Approximate values from a learned model for known or invented materials (not first-principles results)

| Compound | Method | Barrier height Φ_Bn [eV] |
|---|---|---|
| CuPd(110) bonded to lead fluoride (110) (fluorite type) | ML-r2SCAN+rVV10 with HSE06 band edges | 2.74 |
| gold(001) bonded to lithium gallate (010) (β-NaFeO2 type) | ML-r2SCAN+rVV10 with HSE06 band edges | 2.20 |
| tantalum(110) bonded to niobium pentoxide (100) (B-type pentoxide type) | ML-r2SCAN+rVV10 with HSE06 band edges | 0.40 |
| Os(0001) on KCl(110) (rock salt structure) | ML-r2SCAN+rVV10 with HSE06 band edges | 2.87 |
| copper(111) bonded to lanthanum oxide (0001) (A-type sesquioxide type) | ML-r2SCAN+rVV10 with HSE06 band edges | 2.28 |
| TiAl(101) on SnO2(101) (rutile structure) | ML-r2SCAN+rVV10 with HSE06 band edges | -0.37 |
| ruthenium(0001) bonded to Ca-terminated calcium zirconate (010) (orthorhombic perovskite type) | ML-r2SCAN+rVV10 with HSE06 band edges | 2.07 |
| strontium(111) bonded to barium fluoride (111) (fluorite type) | ML-r2SCAN+rVV10 with HSE06 band edges | 1.30 |
| lithium(110) bonded to strontium hafnate (001) (orthorhombic perovskite type) | ML-r2SCAN+rVV10 with HSE06 band edges | 0.92 |
| CuAu(101) bonded to potassium tantalate (110) (cubic perovskite type) | ML-r2SCAN+rVV10 with HSE06 band edges | -0.17 |
| lanthanum(111) bonded to yttrium disilicate (110) (thortveitite type) | ML-r2SCAN+rVV10 with HSE06 band edges | 1.47 |
| titanium(0001) bonded to yttrium orthosilicate (001) (X2 oxyorthosilicate type) | ML-r2SCAN+rVV10 with HSE06 band edges | 2.07 |
| ruthenium(0001) bonded to lanthanum gallate (100) (orthorhombic perovskite type) | ML-r2SCAN+rVV10 with HSE06 band edges | 2.13 |
| rhenium(0001) bonded to silica(111) (α-cristobalite structure) | ML-r2SCAN+rVV10 with HSE06 band edges | 4.54 |
| nickel monoaluminide (110) bonded to silica(111) (α-cristobalite structure) | ML-r2SCAN+rVV10 with HSE06 band edges | 4.49 |
| aluminum(111) bonded to Sr-terminated strontium hafnate (010) (orthorhombic perovskite type) | ML-r2SCAN+rVV10 with HSE06 band edges | 1.41 |
| AgMg(110) bonded to titanium dioxide (001) (anatase structure) | ML-r2SCAN+rVV10 with HSE06 band edges | 0.04 |
| thallium(0001) bonded to K-terminated potassium magnesium fluoride (001) (cubic perovskite type) | ML-r2SCAN+rVV10 with HSE06 band edges | 4.58 |
| Cu₃Au(111) bonded to sodium chloride (001) (rock salt type) | ML-r2SCAN+rVV10 with HSE06 band edges | 3.18 |
| palladium(001) bonded to sodium oxide (111) (antifluorite type) | ML-r2SCAN+rVV10 with HSE06 band edges | 2.50 |
| Cu₃Au(111) bonded to lanthanum scandate (001) (orthorhombic perovskite type) | ML-r2SCAN+rVV10 with HSE06 band edges | 2.68 |
| iridium(001) bonded to yttrium phosphate (100) (zircon type) | ML-r2SCAN+rVV10 with HSE06 band edges | 4.26 |
| Au(001) on Y2Si2O7(111) (thortveitite structure) | ML-r2SCAN+rVV10 with HSE06 band edges | 3.23 |
| AgMg(110) bonded to ceria(110) (fluorite type) | ML-r2SCAN+rVV10 with HSE06 band edges | 0.80 |